Calculated results with some random noise added

[approximate HSE06] wurtzite GaN, boron substituting for gallium paired with a carbon atom occupying a nitrogen site: transition level above valence band (0/-1) = 1.37 eV
[approximate HSE06] baddeleyite (ZrO2), nearest-neighbour pair of Ti on the Zr sublattice and Ga substituting for Zr: location of ε(-1/-2) above the valence band edge = 4.01 eV
[approximate HSE06] m-HfO2, complex of Al substituting for Hf and a Ba atom occupying a Hf site (remark: the host may rearrange around Al_Hf–Ba_Hf(0); the host may rearrange around Al_Hf–Ba_Hf(-1)): 0/-1 level relative to the VBM = 0.6 eV
[approximate HSE06] wurtzite AlN, substitutional Li on the Al sublattice: thermodynamic charge transition level (+1/0) from the valence band = 0.31 eV
[approximate HSE06] α-Al2O3, first-neighbour pair formed by the C_O substitutional defect and C substituting for O (remark: C_O–C_O(-4) may not be converged; a level of C_O–C_O may be missing): thermodynamic charge transition level (-2/-4) from the valence band = 6.33 eV
[approximate HSE06] Hf0.5Zr0.5O2 in hafnia's polar orthorhombic form, with Hf and Zr in alternate (001) planes, complex of one Al atom in place of a host Zr atom and substitutional Y on the Zr site at nearest-neighbour separation (remark: the host may rearrange around Al_Zr–Y_Zr(+1)): location of ε(+1/0) above the valence band edge = 0.52 eV
[approximate HSE06] zinc-blende GaAs, Te_As-V_Ga pair: transition level for 0/-1 relative to the VBM = 0.35 eV
[approximate HSE06] diamond, C vacancy beside B on the C site: ε(-1/-2) − E_V = 5.02 eV